Crystal, Symmetry, Case, Theory, Result
Sr₄Zr₅Ru₃O₂₆, Cc, calculated at 300 K, ML-r²SCAN+U, isotopically pure lattice thermal conductivity 1.29 W/(m K)
Ag2CdSiO4, I-42m, at 300 K, ML-DFT-r2SCAN, isotopically pure lattice thermal conductivity 0.92 W/(m K)
SrLa₂TeS₇, P2₁/c, -, ML-DFT-r2SCAN, mean lattice thermal conductivity with one isotope of each element at 300 K by the Boltzmann equation in r2SCAN 1.26 W/(m K)
LiBAs, P-3m1, calculated at 300 K, ML-DFT-r2SCAN, isotopically pure lattice thermal conductivity 26.6 W/(m K)
SbSGa, C2/m, calculated at 300 K, ML-r²SCAN+rVV10, isotopically pure lattice thermal conductivity 6.9 W/(m K)
FeAsTe, P21212, temperature: 300, ML-r²SCAN+rVV10, mean lattice thermal conductivity with one isotope of each element at 300 K by the Boltzmann equation in r2SCAN 18.3 W/(m K)
Gd₃RhO₆, Cmc2₁, calculated at 300 K, ML-DFT-r2SCAN, isotopically pure lattice thermal conductivity 4.0 W/(m K)
Gd6FeCl10, P-1, temperature: 300, ML-r²SCAN+rVV10, mean lattice thermal conductivity with one isotope of each element at 300 K by the Boltzmann equation in r2SCAN 1.21 W/(m K)
SrCeS₃, Pnma, temperature: 300, ML-r²SCAN+rVV10, mean lattice thermal conductivity with one isotope of each element at 300 K by the Boltzmann equation in r2SCAN 1.63 W/(m K)
Ca₄Si₂O₇Cl₂, P2₁/c, calculated at 300 K, ML-DFT-r2SCAN, isotopically pure lattice thermal conductivity 1.45 W/(m K)
NiAg₂F₈, C2, calculated at 300 K, ML-DFT-r2SCAN, isotopically pure lattice thermal conductivity 2.17 W/(m K)
BiGaSe₃, Ama2, calculated at 300 K, ML-DFT-r2SCAN, isotopically pure lattice thermal conductivity 1.31 W/(m K)
La6SiSnN6O4, Fmm2, -, ML-DFT-r2SCAN, mean lattice thermal conductivity with one isotope of each element at 300 K by the Boltzmann equation in r2SCAN 2.09 W/(m K)
AgCrHfS₄, P3m1, -, ML-DFT-r2SCAN, mean lattice thermal conductivity with one isotope of each element at 300 K by the Boltzmann equation in r2SCAN 1.84 W/(m K)
MgCa₂O₃, P6₃mc, temperature: 300, ML-DFT-r2SCAN, mean lattice thermal conductivity with one isotope of each element at 300 K by the Boltzmann equation in r2SCAN 14.7 W/(m K)
tavorite Fe(SO₄)F, C2/c, calculated at 300 K, ML-r²SCAN+U, isotopically pure lattice thermal conductivity 3.7 W/(m K)
LiBeTl₃SbP₁₁, F-43m, calculated at 300 K, ML-r²SCAN+rVV10, isotopically pure lattice thermal conductivity 1.06 W/(m K)
chalcopyrite AgAlTe₂, -, calculated at 300 K, ML-r²SCAN+rVV10, isotopically pure lattice thermal conductivity 1.50 W/(m K)
Rb₆Ti₃PbBr₄O₉, Pnma, -, ML-DFT-r2SCAN, mean lattice thermal conductivity with one isotope of each element at 300 K by the Boltzmann equation in r2SCAN 0.48 W/(m K)
ZnCu2Hg2P2O11, Pc, temperature: 300, ML-DFT-r2SCAN, mean lattice thermal conductivity with one isotope of each element at 300 K by the Boltzmann equation in r2SCAN 1.15 W/(m K)
RbZn₂InS₄, I-4, -, ML-DFT-r2SCAN, mean lattice thermal conductivity with one isotope of each element at 300 K by the Boltzmann equation in r2SCAN 2.12 W/(m K)
LiBeAs, P4/nmm, calculated at 300 K, ML-DFT-r2SCAN, isotopically pure lattice thermal conductivity 8.4 W/(m K)
SnVO₄, C2/m, calculated at 300 K, ML-r²SCAN+U, isotopically pure lattice thermal conductivity 11.6 W/(m K)
Fe₄Ga₂O₉, P2₁, temperature: 300, ML-DFT-r2SCAN, mean lattice thermal conductivity with one isotope of each element at 300 K by the Boltzmann equation in r2SCAN 6.5 W/(m K)